## ScSiRu3I2 (Cc, no. 9)
ML-DFT-r2SCAN results
magnetization M: 0.00 μB/atom

## amorphous Ge13Se52Te35
ML-r2SCAN+rVV10 results
remark: a learned potential made the glass
average coordination number: 2

## Zr2Sc3TiSb6P3 (Pnma, no. 62)
ML-DFT-r2SCAN results
unscreened free-carrier plasma energy ħω_p: 3.0 eV

## Pd2Ga5 (C2/c)
ML-DFT-r2SCAN results
elastic modulus c12: 78 GPa

## Sr6ScCr(BO3)6 (R-3, no. 148)
ML-r2SCAN+U results
volume dependence of the magnetic moment, ∂ln m/∂ln V: 0.1

## cesium magnesium sulfide (Cs2Mg3S4) (Ibam, no. 72)
ML-DD-r2SCANH with spin-orbit coupling results
DD-r²SCANH direct–fundamental gap difference E_g,dir − E_g: 0.02 eV

## calcium silver gallium silicide (Ca2Ag4Ga3Si) (P-4m2, no. 115)
ML-DFT-r2SCAN results
absorptive part of the interband relative permittivity at 5 eV: 5.4

## tantalum diboride (P6_3/mmc, no. 194)
ML-DFT-r2SCAN results
unscreened free-carrier plasma energy ħω_p: 7.6 eV

## Sc-Ir-Bi compound Sc2Ir3Bi (Cm, no. 8)
ML-DFT-r2SCAN results
ρ × λ (worst axis): 49 ×10⁻¹⁶ Ω m²

## CaMgTa2CuP3 (Cm, no. 8)
ML-DFT-r2SCAN results
bulk modulus divided by modulus of rigidity: 1.9

## Ba-Ir-In compound BaIr2In (R-3m, no. 166)
ML-DFT-r2SCAN results
D(E_F): 0.7 per eV per atom

## titanium molybdenum iridium nitride (Ti4MoIr4N) (R-3m, no. 166)
ML-DFT-r2SCAN results
ρ_calc: 13 g/cm3

## ThCo2Ge2 (P4/nmm)
ML-DFT-r2SCAN results
cell volume per atom: 16 Å3/atom

## barium cadmium indium selenide (Ba2CdIn2Se6) (C2/m, no. 12)
ML-r2SCAN+rVV10 results
E_coh: 3.8 eV per atom

## Tl2Ge3Br6OF6 (P-31c, no. 163)
ML-DFT-r2SCAN results
universal anisotropic index: 1.6

## amorphous Si56N40B4 at 2.589 g/cm³
ML-r2SCAN+rVV10 results
remark: a learned potential made the glass; the potential biases the coordination
average coordination number: 4

## AcLu2CrSe2O12 (P3m1, no. 156)
ML-r2SCAN+U shifted to the HSE06 gap results
Abbe's number: 40

## Sn6In5 (R-3c), Pm on In's site, in the growth that favours it most
ML-r2SCAN with HSE06 band edges results
remark: further charges may be stable
E_f(q = 0, E_F = E_VBM): 1.4 eV

## Sc-V-Al compound Sc2VAl3 (R-3m, no. 166)
ML-DFT-PBEsol results
magnetization M: 0.00 μB/atom

## Fr7ZnAg2Hg7Br25 (Cmcm, no. 63)
ML-DFT-r2SCAN results
cell volume per atom: 37 Å3/atom

## Ca4TbAlNi2N4 (Pmmm)
ML-DFT-r2SCAN results
remark: 4f moments left out
maximum integrated spin magnetization within an atomic sphere: 0.5 μ_B

## Ga10(PO4)6Te (P-3, no. 147)
ML-DFT-r2SCAN results
E_CB2 − E_CB1: 0.3 eV

## barium yttrium scandium selenide (Ba2YScSe5) (Cmc2_1, no. 36), at 300 K
ML-r2SCAN+rVV10 results
percentage of lattice thermal conductivity from wave-like tunnelling: 8

## AgRhO2 (P63/mmc)
ML-DFT-r2SCAN results
vibrational free energy at 200 K: 52 meV atom⁻¹